{"compound": "amorphous tantalum-bismuth-selenium (53 at.% Ta, 14 at.% Bi and 33 at.% Se)", "method": "ML-r2SCAN+rVV10", "remark": "a learned potential made the glass", "dens. [g/cm3]": 11.22}
{"compound": "amorphous Zr42B37Ti21", "method": "ML-r2SCAN", "remark": "a learned potential made the glass", "dens. [g/cm3]": 5.63}
{"compound": "amorphous germanium-antimony-selenium (24 at.% Ge, 22 at.% Sb and 54 at.% Se)", "method": "ML-r2SCAN+rVV10", "remark": "a learned potential made the glass", "dens. [g/cm3]": 4.94}
{"compound": "a-Si18Sn10Mg3.8Ge2.8O65.4", "method": "ML-r2SCAN+rVV10", "remark": "a learned potential made the glass", "dens. [g/cm3]": 3.71}
{"compound": "a-Nb18.1La8.6Ti5.1O68.3", "method": "ML-r2SCAN+rVV10", "remark": "a learned potential made the glass", "dens. [g/cm3]": 5.00}
{"compound": "a-Si30.3Al8.3B2.9O21.1N37.5", "method": "ML-r2SCAN+rVV10", "remark": "a learned potential made the glass", "dens. [g/cm3]": 2.86}
{"compound": "Fe7TiB2 amorphous alloy", "method": "ML-r2SCAN", "remark": "a learned potential made the glass", "dens. [g/cm3]": 6.97}
{"compound": "amorphous gallium-antimony-selenium (19 at.% Ga, 19 at.% Sb and 62 at.% Se)", "method": "ML-r2SCAN+rVV10", "remark": "a learned potential made the glass", "dens. [g/cm3]": 4.94}
{"compound": "a-Al25.3Si13.7Sc3.9O28.5N28.5", "method": "ML-r2SCAN+rVV10", "remark": "a learned potential made the glass", "dens. [g/cm3]": 3.10}
{"compound": "a-Al14.4W12.8Zr2.9Zn1.9O67.9", "method": "ML-r2SCAN+rVV10", "remark": "a learned potential made the glass", "dens. [g/cm3]": 4.94}
{"compound": "a-Si22.7Zr6.3Ti4.3O66.7", "method": "ML-r2SCAN+rVV10", "remark": "a learned potential made the glass", "dens. [g/cm3]": 2.87}
{"compound": "amorphous Nb42B38Ti20", "method": "ML-r2SCAN", "remark": "a learned potential made the glass", "dens. [g/cm3]": 6.58}
{"compound": "Si₀.₉₆W₀.₀₄O₁.₈₆N₀.₁₂ glass", "method": "ML-r2SCAN+rVV10", "remark": "a learned potential made the glass", "dens. [g/cm3]": 2.47}
{"compound": "a-Ta20.6Zr9.3O70.1", "method": "ML-r2SCAN+rVV10", "remark": "a learned potential made the glass", "dens. [g/cm3]": 7.08}
{"compound": "amorphous Si68Al23B9 oxynitride with 41% N", "method": "ML-r2SCAN+rVV10", "remark": "a learned potential made the glass", "dens. [g/cm3]": 2.71}
{"compound": "amorphous Al38Zn32Ti30 oxide", "method": "ML-r2SCAN+rVV10", "remark": "a learned potential made the glass", "dens. [g/cm3]": 4.06}
{"compound": "a-Sn16.8Ta9.8Ti5.1O68.3", "method": "ML-r2SCAN+rVV10", "remark": "a learned potential made the glass", "dens. [g/cm3]": 6.67}
{"compound": "a-Zr15.1Si13.6Y9O45.5N16.8", "method": "ML-r2SCAN+rVV10", "remark": "a learned potential made the glass", "dens. [g/cm3]": 4.53}
{"compound": "amorphous Si70Al30 oxynitride with 38% N", "method": "ML-r2SCAN+rVV10", "remark": "a learned potential made the glass", "dens. [g/cm3]": 2.81}
{"compound": "iron-hafnium amorphous alloy (91 at.% Fe and 9 at.% Hf)", "method": "ML-r2SCAN", "remark": "a learned potential made the glass", "dens. [g/cm3]": 8.64}
{"compound": "amorphous Hf75Ta18Y7 oxide", "method": "ML-r2SCAN+rVV10", "remark": "a learned potential made the glass", "dens. [g/cm3]": 8.98}
{"compound": "amorphous La65Al23Zr7Mg5 oxide", "method": "ML-r2SCAN+rVV10", "remark": "a learned potential made the glass", "dens. [g/cm3]": 5.57}
{"compound": "a-Ta18.7Hf5.7Si4.2Ti1.5O69.8", "method": "ML-r2SCAN+rVV10", "remark": "a learned potential made the glass", "dens. [g/cm3]": 6.95}
{"compound": "amorphous Fe47B34Zr19", "method": "ML-r2SCAN", "remark": "a learned potential made the glass", "dens. [g/cm3]": 6.79}
{"compound": "a-Ga16.1Sn12.4B9O62.5", "method": "ML-r2SCAN+rVV10", "remark": "a learned potential made the glass", "dens. [g/cm3]": 5.20}
{"compound": "amorphous Hf58Ta27Lu15 oxide", "method": "ML-r2SCAN+rVV10", "remark": "a learned potential made the glass", "dens. [g/cm3]": 9.06}
{"compound": "a-W20.2Te6.4O73.4", "method": "ML-r2SCAN+rVV10", "remark": "a learned potential made the glass", "dens. [g/cm3]": 5.72}
{"compound": "amorphous germanium-arsenic-selenium (33 at.% Ge, 28 at.% As and 39 at.% Se)", "method": "ML-r2SCAN+rVV10", "remark": "a learned potential made the glass", "dens. [g/cm3]": 4.66}
{"compound": "amorphous Sn56As22Zn13Ga9 oxide", "method": "ML-r2SCAN+rVV10", "remark": "a learned potential made the glass", "dens. [g/cm3]": 5.89}
{"compound": "amorphous germanium-tellurium-selenium-sulfur (33 at.% Ge, 8 at.% Te, 33 at.% Se and 26 at.% S)", "method": "ML-r2SCAN+rVV10", "remark": "a learned potential made the glass", "dens. [g/cm3]": 3.81}
{"compound": "amorphous tantalum-silver-germanium-sulfur (33 at.% Ta, 6 at.% Ag, 41 at.% Ge and 20 at.% S)", "method": "ML-r2SCAN+rVV10", "remark": "a learned potential made the glass", "dens. [g/cm3]": 9.19}
{"compound": "amorphous tin-selenium (18 at.% Sn and 82 at.% Se)", "method": "ML-r2SCAN+rVV10", "remark": "a learned potential made the glass", "dens. [g/cm3]": 4.58}